# Learned estimates of DFT results for real and hypothetical materials

Crystal	Theory	Schottky barrier height for electrons [eV]
Os(0001) on La2SiO5(−101) (X1 oxyorthosilicate structure)	ML-r2SCAN+rVV10 with HSE06 band edges	3.10